{"formula": "orthorhombic BiK3Se4", "sg": "No. 62", "xc": "ML-r²SCAN", "effective hole mass [m_0]": 2.8}
{"formula": "1L SnS2 contacted by Cu(100)", "xc": "ML-r2SCAN+rVV10 with HSE06 band edges", "remark": "this method failed a lab check", "n-SBH [eV]": 0.5}
{"formula": "I41/amd HfSiO4(101) on Pna21 ZnSiN2(010), fit 2", "xc": "ML-r2SCAN+rVV10 with HSE06 band edges", "valence band offset of HfSiO4 with respect to ZnSiN2 [eV]": -1.6}
{"formula": "Cd2SeTe(001)–Au2Bi interface", "xc": "ML-r2SCAN with HSE06 band edges", "remark": "this method failed a lab check", "n-SBH [eV]": 0.1}
{"formula": "SrTiO3(110) covered by Ca4Sb2O(001)", "xc": "ML-r2SCAN+rVV10 with HSE06 band edges", "valence band offset of Ca4Sb2O with respect to SrTiO3 [eV]": 3.3}
{"formula": "amorphous Mg63Y21P16", "xc": "ML-r²SCAN", "remark": "a learned potential made the glass; the modulus is about 15% above a fully relaxed glass's", "E-modulus [GPa]": 52}
{"formula": "Zr5Si3 on InP(110)", "xc": "ML-r²SCAN", "γ_int [J/m²]": -0.1}
{"formula": "Nb3Ir on Ge(110)", "xc": "ML-r2SCAN with HSE06 band edges", "remark": "this method failed a lab check", "n-SBH [eV]": 0.5}
{"formula": "hexagonal Li2PbSSe", "sg": "No. 188", "xc": "ML-r2SCAN+rVV10", "bulk elastic modulus [GPa]": 44}
{"formula": "CdMg2Se3", "sg": "Cc", "case": "Al on Mg's site", "xc": "ML-r2SCAN with HSE06 band edges", "remark": "further charges may be stable", "donor level (+/0) above Ev [eV]": 2.8}
{"formula": "La8V3Si8Sb3O41", "sg": "P-1", "xc": "ML-r²SCAN", "high-frequency relative permittivity": 3.8}
{"formula": "orthorhombic NSiV3", "sg": "No. 63", "xc": "ML-r²SCAN", "remark": "without LO-TO splitting", "ω_max(Γ) [1/cm]": 672}
{"formula": "amorphous Si82O18 (3.457 g/cc)", "xc": "ML-r2SCAN+rVV10", "remark": "a learned potential made the glass", "E_form [eV per atom]": -0.2}
{"formula": "amorphous Hf58Y19Mg17Al6 oxide", "xc": "ML-r²SCAN", "remark": "a learned potential made the glass", "εs": 18}
{"formula": "amorphous 57.8ZrO2–15.6Y2O3–26.6HfO2 (mol%)", "xc": "ML-r2SCAN+rVV10", "remark": "a learned potential made the glass", "E-modulus [GPa]": 135}
{"formula": "PuTh3S8", "sg": "I4/mmm", "xc": "ML-r²SCAN", "effective hole mass [m_0]": 0.9}
{"formula": "La", "sg": "P6/mmm", "case": "dilute Cr solute", "xc": "ML-r²SCAN", "enthalpy of solution from the pure element [eV]": 0.9}
{"formula": "film of AlGaAs2(100) [zincblende (110)] on GdVO4(100)", "xc": "ML-r2SCAN+rVV10", "remark": "this method failed a lab check", "W_sep [J/m²]": 0.9}
{"formula": "monoclinic BiPSnSr2", "sg": "No. 11", "xc": "ML-r2SCAN+rVV10", "electron band mass [m_0]": 0.17}
{"formula": "La4N2Te2S", "sg": "C2/m", "case": "at 300 K", "xc": "ML-r2SCAN+rVV10", "κL (isotopically pure) [W m-1 K-1]": 3}
{"formula": "Ba0.5Sr0.5HfO3/AgNbO3 on LaInO3(001)", "xc": "an ML model of a dielectric-dependent hybrid + SOC", "remark": "this method failed a lab check", "conduction band offset of AgNbO3 with respect to Ba0.5Sr0.5HfO3 [eV]": -2.7}
{"formula": "tetragonal O5PTa", "sg": "No. 85", "xc": "ML-HSE", "high-frequency relative permittivity": 3.5}
{"formula": "tetragonal Cu4LaSn2", "sg": "No. 140", "xc": "ML-r²SCAN", "estimated E_gap [eV]": 0.0}
{"formula": "monoclinic Bi3Gd5O12", "sg": "No. 5", "xc": "ML-r²SCAN", "remark": "without LO-TO splitting", "ω_max(Γ) [1/cm]": 595}